Values estimated by a neural network for possibly hypothetical materials

When amorphous Sb12Te80Se8 is calculated with ML-r2SCAN+rVV10 (remark: a learned potential made the glass), the formation energy is 0.08 eV/atom. We ran ML-r2SCAN+rVV10 on amorphous Hf47Lu38As15 oxide (remark: a learned potential made the glass) and found that its formation energy is -3.44 eV/atom. We ran ML-r2SCAN+rVV10 on amorphous Hf54Nb46 oxynitride with 31% N (remark: a learned potential made the glass) and found that its formation energy is -2.72 eV/atom. We ran ML-DFT (r2SCAN) on amorphous Zr₇₄Al₂₆ (at.%) (remark: a learned potential made the glass) and found that its formation energy is -0.15 eV/atom. We ran ML-DFT (r2SCAN) on amorphous W₃₇Fe₃₁Co₁₇Si₁₅ (at.%) (remark: a learned potential made the glass) and found that its formation energy is 0.16 eV/atom. When amorphous (SnO₂)₀.₆₀₁(Ga₂O₃)₀.₂₄₅(In₂O₃)₀.₁₅₄ is calculated with ML-r2SCAN+rVV10 (remark: a learned potential made the glass), the formation energy is -1.84 eV/atom. When amorphous B59Sr31P10 oxide is calculated with ML-r2SCAN+rVV10 (remark: a learned potential made the glass), the formation energy is -2.83 eV/atom. We ran ML-r2SCAN+rVV10 on amorphous P₆Se₉₄ (at.%) (remark: a learned potential made the glass) and found that its formation energy is 0.09 eV/atom. We ran ML-r2SCAN+rVV10 on amorphous (ZnO)₀.₅₈(GeO₂)₀.₄₂ (remark: a learned potential made the glass) and found that its formation energy is -1.67 eV/atom. When amorphous In74Zn14Ga12 oxide is calculated with ML-r2SCAN+rVV10 (remark: a learned potential made the glass), the formation energy is -1.78 eV/atom. We ran ML-DFT (r2SCAN) on amorphous Zr₇₁Al₂₀Mo₉ (at.%) (remark: a learned potential made the glass) and found that its formation energy is -0.07 eV/atom. We ran ML-r2SCAN+rVV10 on amorphous Sb59Ga3Se38 (remark: a learned potential made the glass) and found that its formation energy is -0.08 eV/atom. When amorphous Hf87Si13 oxynitride with 33% N is calculated with ML-r2SCAN+rVV10 (remark: a learned potential made the glass), the formation energy is -2.93 eV/atom. When amorphous Ge19Te81 is calculated with ML-r2SCAN+rVV10 (remark: a learned potential made the glass), the formation energy is 0.09 eV/atom. When amorphous Zn55Y36Si9 oxide is calculated with ML-r2SCAN+rVV10 (remark: a learned potential made the glass), the formation energy is -2.64 eV/atom. When amorphous (SiO₂)₀.₆₆₃(Ga₂O₃)₀.₂₀₅(SnO₂)₀.₁₃₃ is calculated with ML-r2SCAN+rVV10 (remark: a learned potential made the glass), the formation energy is -2.48 eV/atom. When amorphous (WO₃)₀.₇₂₆(B₂O₃)₀.₁₉₁(P₂O₅)₀.₀₈₃ is calculated with ML-r2SCAN+rVV10 (remark: a learned potential made the glass), the formation energy is -2.26 eV/atom. We ran ML-r2SCAN+rVV10 on amorphous Si₀.₇₄Zr₀.₂₆O₁.₁₉₅N₀.₅₃₇ (remark: a learned potential made the glass) and found that its formation energy is -2.46 eV/atom. When amorphous Nb69Zr31 oxynitride with 31% N is calculated with ML-r2SCAN+rVV10 (remark: a learned potential made the glass), the formation energy is -2.53 eV/atom. When amorphous (HfO₂)₀.₇₄₂(ZrO₂)₀.₁₈₃(Al₂O₃)₀.₀₇₅ is calculated with ML-r2SCAN+rVV10 (remark: a learned potential made the glass), the formation energy is -3.66 eV/atom. We ran ML-r2SCAN+rVV10 on amorphous Na₁₅C₅Se₆₂S₁₈ (at.%) (remark: a learned potential made the glass) and found that its formation energy is -0.11 eV/atom. When amorphous ZnO–In₂O₃ (90.7 mol% ZnO, 9.3 mol% In₂O₃) is calculated with ML-r2SCAN+rVV10 (remark: a learned potential made the glass), the formation energy is -1.57 eV/atom. When amorphous (In₂O₃)₀.₃₃₁(SiO₂)₀.₄₆₂(Ga₂O₃)₀.₂₀₈ is calculated with ML-r2SCAN+rVV10 (remark: a learned potential made the glass), the formation energy is -2.22 eV/atom. We ran ML-r2SCAN+rVV10 on amorphous Ge₁₀Sb₁₇Se₇₃ (at.%) (remark: a learned potential made the glass) and found that its formation energy is -0.10 eV/atom. We ran ML-r2SCAN+rVV10 on amorphous Lu₀.₅₁Hf₀.₄₉O₁.₄₂₅N₀.₂₁₃ (remark: a learned potential made the glass) and found that its formation energy is -3.47 eV/atom. When amorphous Sb82Ga18 oxide is calculated with ML-r2SCAN+rVV10 (remark: a learned potential made the glass), the formation energy is -1.52 eV/atom. When amorphous (HfO₂)₀.₇₂(Nb₂O₅)₀.₁₄₃(ZnO)₀.₁₃₇ is calculated with ML-r2SCAN+rVV10 (remark: a learned potential made the glass), the formation energy is -3.32 eV/atom. We ran ML-r2SCAN+rVV10 on amorphous Nb79Si21 oxide (remark: a learned potential made the glass) and found that its formation energy is -2.86 eV/atom. When amorphous Sn10Si20Se70 is calculated with ML-r2SCAN+rVV10 (remark: a learned potential made the glass), the formation energy is -0.32 eV/atom. We ran ML-r2SCAN+rVV10 on amorphous Zn39Te61 (remark: a learned potential made the glass) and found that its formation energy is -0.31 eV/atom. When amorphous Y67Mg33 oxide is calculated with ML-r2SCAN+rVV10 (remark: a learned potential made the glass), the formation energy is -3.51 eV/atom. We ran ML-r2SCAN+rVV10 on amorphous Zn54La46 oxide (remark: a learned potential made the glass) and found that its formation energy is -2.63 eV/atom.